monoclinic MgSr2GeI8 (C2/m) by ML-r2SCAN+rVV10 shifted to the HSE06 gap => direct absorption edge (α = 1 μm⁻¹) 3.64 eV